Compound, Symmetry, Case, Theory, Remark, Result
Au5Si, "Cm, monoclinic", -, ML-r²SCAN, -, bulk modulus B 126 GPa
Sn3Ca10As3, "P-62m, hexagonal", -, ML-r²SCAN, -, intraband plasma frequency 1.24 eV
In0.125Ga0.875As/GaAs0.9375P0.0625 on AlAs(110), -, -, ML-HSE06 + spin-orbit coupling, this method failed a lab check, valence-band edge of In0.125Ga0.875As above that of GaAs0.9375P0.0625 0.07 eV
V3Sn/Si(111) interface, -, -, ML-r²SCAN with HSE06 band edges, this method failed a lab check, φ_Bn 0.35 eV
Ag3Li6NaK2S6, "Ibam, orthorhombic", -, ML-r²SCAN, -, heat of formation -1.13 eV/atom
Li3Be6Ga3Te8Se4, P4/mmm, (210) surface, ML-r²SCAN+rVV10, -, ionization energy 5.52 eV
WC-terminated W2C(110)–W(110) interface, -, -, ML-r²SCAN+rVV10, this method failed a lab check, work of separation W_sep 5.22 J/m²
Ti2HfZn3N6, "P3m1, trigonal", -, ML-r²SCAN, without LO-TO splitting, highest phonon wavenumber at q = 0 (without LO–TO splitting) 717 cm-1
InP0.4375Sb0.5625/AlAs on InP0.625Sb0.375(001), -, -, ML-HSE06 + spin-orbit coupling, this method failed a lab check, conduction-band edge of AlAs above that of InP0.4375Sb0.5625 0.26 eV
AgInO2(01-12) (R-3m) on Ba2ZnO3(001) (C2/c), -, -, ML-r²SCAN+rVV10 with HSE06 band edges, -, valence-band edge of AgInO2 above that of Ba2ZnO3 0.38 eV
CdNaF3, "I4mm, tetragonal", -, ML-r²SCAN, -, average electron effective mass 0.52 m0
TiCo2Ga on BAs(110), -, -, ML-r²SCAN, -, interface energy per unit area 1.46 J/m²